To the reader: each result here is what a machine-learned model estimates the named functional would give, not a calculation or measurement. Some random noise has been added.

If you need the best-site segregation energy (interface minus semiconductor interior) for Gd on SiGe(110) with an extra Hf atom between lattice sites at the interface (remark: an idealized interface), ML-r2SCAN gives -3.6 eV.
Evaluating the interface segregation energy for TiCu2Al on Si(111) with the S interstitial at the interface (remark: an idealized interface) with ML-r2SCAN gives -2.3 eV.
The ML-r2SCAN functional places the dopant segregation energy for the amorphous Lu2O3/Ge(001) interface with an extra Nb atom between lattice sites (remark: an idealized interface; a learned potential made the glass) at about -4.26 eV.
We consider an extra O atom between lattice sites at the interface that Si(001) forms with LaPd3 (remark: an idealized interface), for which the ML-r2SCAN interface segregation energy is -1.55 eV.
For one Hf atom in an interstitial position at the buried interface of TiOs-covered Si(111) (remark: an idealized interface), the ML-r2SCAN energy of segregation (dopant at the optimal interface site minus dopant in the semiconductor) is -3.23 eV.
With exchange and correlation described by ML-r2SCAN, the interfacial segregation energy (energy at the preferred interface site, taking the semiconductor interior as zero) for an extra F atom between lattice sites at the interface of amorphous HfTiO4 on Si(001) (remark: an idealized interface; a learned potential made the glass) is -1.0 eV.
When substitutional Sb on the Si site at the interface between PtSn4 and SiGe(110) (remark: an idealized interface) is treated with ML-r2SCAN, the interface segregation energy (referenced to the dopant inside the semiconductor, negative if the best interface site attracts it) is -1.3 eV.
The entry for Mg on the Si sublattice at the interface between NbIr (relaxed from COD 2310164) and SiGe(001) (remark: an idealized interface) records the ML-r2SCAN segregation energy (minimum dopant energy over interface sites minus its energy within the semiconductor) as -1.8 eV.
[ML-r2SCAN] The minimum segregation energy (interface minus semiconductor interior, at the most favourable site) for S at an interstitial site at the Si(111) face beneath a layer of NiGe (MnP type) (remark: an idealized interface) is about -1.23 eV.
Within the ML-r2SCAN approximation, the interface segregation energy (referenced to the dopant inside the semiconductor, negative if the best interface site attracts it) for In at a site normally held by Si at the interface between YB2 (relaxed from COD 1510853) and Si(111) (remark: an idealized interface) takes the value -0.8 eV.
According to ML-r2SCAN, the interfacial segregation energy (energy at the preferred interface site, taking the semiconductor interior as zero) for interstitial Pd sitting between the PtGe2 film and the Si(001) surface (remark: an idealized interface) equals about -1.68 eV.
Result for an extra Sc atom between lattice sites at the interface that Si(110) forms with GdSi2 (remark: an idealized interface), ML-r2SCAN level, minimum segregation energy (interface minus semiconductor interior, at the most favourable site): -2.5 eV.
Density functional theory with ML-r2SCAN puts the dopant segregation energy (positive if the dopant prefers the semiconductor interior to every interface site) for substitutional Te at the interface of Si(110) with an overlayer of WB (remark: an idealized interface) at -2.59 eV.
In the ML-r2SCAN description of a single Al interstitial at the plane of contact between Zr5Ge3 and Si(111) (remark: an idealized interface), the interfacial segregation energy is -3.0 eV.
For a single Te atom replacing Si placed at the Sb-on-Si(001) interface (remark: an idealized interface), the ML-r2SCAN minimum segregation energy (interface minus semiconductor interior, at the most favourable site) is -1.3 eV.
For a single F interstitial located at the Ge(001)/Li boundary (remark: an idealized interface), the interface segregation energy at the ML-r2SCAN level of theory is about -1.8 eV.
Going by ML-r2SCAN, the segregation energy (best interface site versus semiconductor bulk, negative values favour pile-up) for the Se_Si substitutional defect at the interface that Si(111) forms with NbNi3 (remark: an idealized interface) should be about -1.34 eV.
Estimated bulk-to-interface segregation energy for one Te atom in place of a host Si atom sitting between the Ir film and the Si(110) surface (remark: an idealized interface) (ML-r2SCAN): about -1.9 eV.
